formula	functional	remark	formation energy [eV atom⁻¹]
glassy Hf₃₀Mg₆.₆O₅₇.₁N₆.₃	ML-r2SCAN+rVV10	a learned potential made the glass	-3.41